Estimates for ideal, clean interfaces

Crystal, Method, Remark, W_sep [J/m2]
tetragonal TiAl3 (112) grown on orthorhombic Pt2Ge3 (100), estimated r²SCAN+rVV10, -, 2.9
I4/mcm Co2B(101) on Fm-3m TiN(100), estimated r²SCAN+rVV10, -, 2.4
Cmcm Zr3AlN(021) on P312 SrGeTeO6(11-20), estimated r²SCAN+rVV10, this method failed a lab check: work of separation, 4.3
P63/mmc CuS(0001) on P63/mmc Ti2AlN(0001), estimated r²SCAN+rVV10, -, 4.8